At the ML-r2SCAN+U level, MgNiSiO4 (Imma) (remark: without LO-TO splitting) shows a highest Γ-point phonon frequency of 876 cm-1. At the ML-DFT-r2SCAN level, amorphous Si0.92Sc0.08O1.08N0.58 (remark: a learned potential made the glass) shows a predicted Eg (with band tails) of 3.21 eV. According to ML-DFT-r2SCAN, amorphous SiO2/HfO2 with an oxide layer of 50% B and 50% Pa (remark: a learned potential made the glass; this method failed a lab check; the HfO2 is largely crystalline) has a Vt shift of -0.238 V. At the ML-DFT-HSE06 level, the (001) magnesium niobate surface (P4_2/mnm, #136) (from the bulk band edges) shows an ionization energy of 6.57 eV.